Estimates for ideal, clean interfaces

crystal; theory; remark; work of separation [J m-2]
P4/mmm TiAl(101) on Pna21 MgGeN2(010); estimated r²SCAN+rVV10; this method failed a lab check: work of separation; 2.69
R-3m PtCoO2 (0001) with a P6_3/mmc Os (10-11) overlayer; estimated r²SCAN+rVV10; -; 6.69
Fm-3m Cu(111) on C2/m Sc2Si2O7(110); estimated r²SCAN+rVV10; this method failed a lab check: work of separation; 0.74
Pnma NiSi(011) on Pnma Ca2GeO4(100); estimated r²SCAN+rVV10; this method failed a lab check: work of separation; 1.37